Rough figures, taken from calculations and perturbed at random.

Based on approximate r²SCAN (Ansatz, on a learned potential's structure, mesh ang: 32), the segregation energy per defect for the Cu Σ7(123) GB co-doped with S (interstitial site 3) and C (tight substitutional site) in a 2× cell is estimated at -0.4 eV.
Q: What is the approximate HSE06 (Ansatz, on a learned potential's structure, coarse mesh) segregation energy per defect for a Σ5(310) grain boundary in W with a vacancy at the tight site? A: -4.12 eV.
Q: What is the approximate r²SCAN (Ansatz, on a learned potential's structure, mesh ang: 32) segregation energy per defect for a Σ = 13 (134) rhodium grain boundary with O inserted into interstice 2? A: -0.75 eV.
Going by approximate LDA (Quantum ESPRESSO, on a learned potential's structure), the segregation energy per defect for the Rh Σ19(331) GB with F substituting for Rh at the open site should be about -2.39 eV.
The table lists the approximate r²SCAN (VASP, on a learned potential's structure, mesh ang: 40) segregation energy per defect for a Σ11(113) grain boundary in Cu with its tight atom taken out, in a 2-fold cell as about -0.04 eV.
Turning to a Σ5(310) grain boundary in Mo with P for its tight atom, the approximate DFT (r2SCAN) segregation energy per defect amounts to -2.10 eV.
Checked the approximate DFT (r2SCAN) segregation energy per defect for a Σ3(111) grain boundary in Ir with Si for its roomy atom, in a 2-fold cell and got about -0.24 eV.
We report the approximate r²SCAN (Ansatz, relaxing) segregation energy per defect for the Cu Σ5(210) GB with interstitial C (site 1) and substitutional S (large-volume site) as about -0.64 eV.
If approximate DFT (r2SCAN) is used for Cu Σ5(310) GB + O_i (site 1) + O_i (site 2), the resulting segregation energy per defect is -1.4 eV.
Question: For a (21-30) grain boundary in Ru, second form, with C in hole 1, what is the segregation energy per defect in approximate r²SCAN (Ansatz, on a learned potential's structure, coarse mesh)? Answer: about -0.9 eV.
In the case of the 2-fold supercell of a Σ3(112) molybdenum grain boundary containing a monovacancy at the most compressed site, the segregation energy per defect from approximate r²SCAN (Ansatz, relaxing) is about -0.19 eV.
Note on the (11-23) ruthenium grain boundary containing an interstitial oxygen impurity in cavity 2: segregation energy per defect with approximate r²SCAN (VASP, on a learned potential's structure, cutoff ev: 450, mesh ang: 32, semicore: True) is -1.8 eV.
For a system consisting of the H-segregated Σ5(310) GB of W (2-fold cell, interstitial position 1), the approximate r²SCAN (VASP, on a learned potential's structure, coarse mesh) segregation energy per defect is -1.2 eV.
We consider the S-doped Ru (20-21) GB (substitutional, tight site), for which the approximate LDA (VASP, on a learned potential's structure, mesh ang: 32) segregation energy per defect is about -1.07 eV.
According to approximate DFT (r2SCAN), the segregation energy per defect for a vacancy-containing Ru (10-15) grain boundary (large-volume Ru site vacant) equals -0.4 eV.
We report the approximate DFT (r2SCAN) segregation energy per defect for the (11-22) ruthenium grain boundary containing an interstitial carbon impurity in cavity 2 as 0.06 eV.
The segregation energy per defect that approximate r²SCAN (VASP, on a learned potential's structure, cutoff ev: 450, mesh ang: 32, semicore: True) assigns to a Σ3(111) CSL boundary in Mo hosting carbon in interstitial void no. 1 is -2.19 eV.
